Machine-learning estimates for possibly hypothetical materials (not first-principles results):

| crystal | space group | theory | longitudinal sound velocity vL [km s⁻¹] |
|---|---|---|---|
| Bi3Sc4 | #128 | ML-r²SCAN+rVV10 | 3.9 |
| La3Ir2As4 | C2/m | ML-r²SCAN+rVV10 | 4.1 |
| CoYSi3 | #107 | ML-DFT (r2SCAN) | 6.9 |
| C4H8Cl3MoO2 | #2 | ML-r²SCAN+rVV10 | 3.2 |
| TiLiAgTe3 | #216 | ML-r²SCAN+rVV10 | 3.2 |
| Pt2Pd6Al28Zr3Y9 | #127 | ML-DFT (r2SCAN) | 6.0 |
| C13H11CuBrO6 | #2 | ML-r²SCAN+rVV10 | 3.8 |
| Pt3MnLa2Ge4 | #115 | ML-DFT (r2SCAN) | 4.2 |